Estimates for ideal, clean interfaces

Crystal; Functional; Separation work [J m⁻²]
tetragonal CuInSe₂(101) with a cubic TiNiSn(110) overlayer; ML-estimated r²SCAN+rVV10; 1.76